# Learned estimates of DFT results (not simulated directly)

- cubic PoPd<sub>2</sub>Sb (Fm-3m), (3 3 1) slab: ML-PBEsol surface energy σ 0.59 J/m2
- orthorhombic GaScS<sub>3</sub> (Pnma), (1 0 1) slab: ML-r2SCAN surface energy σ 0.40 J/m2